Surrogate-model predictions

Formula, Space group, System, Functional, Remark, Result
antiferrodistortive STO, -, scandium replacing strontium neighboring tungsten replacing strontium, ML-predicted HSE06, -, association energy for Fermi level in the middle of the gap (energy cost of separating the pair) 0.16 eV
tetragonal germania, -, boron replacing germanium neighboring gallium replacing germanium, surrogate HSE06, shallow levels aren't counted, E(0/+1) - E_VBM 0.05 eV
ordered Hf0.5Zr0.5O2, Pc, "lithium replacing hafnium neighboring a zirconium vacancy, ordered arrangement of the alloy atoms", surrogate HSE06, -, association energy for neutral defects (energy cost of separating the pair) 1.41 eV
anatase (titanium dioxide), -, calcium replacing titanium neighboring hafnium replacing titanium, ML-predicted HSE06, shallow levels aren't counted, E(-2/0) - E_VBM 1.24 eV
4H-silicon carbide, -, "interstitial tantalum (Ta_i) diffusion, charge state +2", surrogate r²SCAN, -, migration barrier 2.46 eV
diamond cubic silicon, Fd-3m, nitrogen substitutional neighboring iron at an interstitial site, surrogate HSE06, shallow levels aren't counted, E(0/+1) - E_VBM 0.44 eV
InGaZnO4, P2/m, "Si on O's site next to Zr on Ga's site, an ordered alloy", ML-estimated HSE06, shallow levels aren't counted, E(+3/+5) - E_VBM 1.14 eV
monoclinic zirconium dioxide, P21/c, silicon replacing zirconium neighboring iron at an interstitial site, surrogate HSE06, -, association energy for neutral defects (energy cost of separating the pair) 0.98 eV
bulk 2H-tungsten disulfide, -, "interstitial antimony (Sb_i) diffusion, charge state +1", ML-predicted HSE06, -, migration barrier 1.03 eV
rutile SnO2, P42/mnm, Mg on Sn's site next to P on Sn's site, ML-predicted HSE06, -, association energy for Mg_Sn^-2 + P_Sn^+1 → (Mg_Sn-P_Sn)^-1 (energy cost of separating the pair) 1.22 eV
alpha-quartz SiO2, P3221, Cu on Si's site next to Zr on Si's site, surrogate HSE06, -, association energy for Cu_Si^0 + Zr_Si^0 → (Cu_Si-Zr_Si)^0 (energy cost of separating the pair) 0.76 eV
rhombohedral LAO, -, chlorine replacing oxygen neighboring phosphorus replacing oxygen, ML-HSE06, shallow levels aren't counted, E(+4/+6) - E_VBM 1.29 eV
Ag, Fm-3m, "Mo migration by the vacancy mechanism, fcc, on Ag's site, paired with a vacancy of Ag", ML-predicted r²SCAN, -, migration barrier 0.66 eV
HfO2 (hafnia), Pca21, cadmium replacing hafnium neighboring a hafnium vacancy, estimated HSE06, shallow levels aren't counted, E(-6/-4) - E_VBM 2.37 eV
Y2O3, Ia-3, "Cl migration by the interstitial mechanism, bixbyite, charge -1", ML-predicted HSE06, -, migration barrier 1.52 eV
diamond-cubic germanium, Fd-3m, selenium substitutional neighboring a tin substitutional, estimated HSE06, -, association energy for Fermi level at the valence band maximum (energy cost of separating the pair) 0.19 eV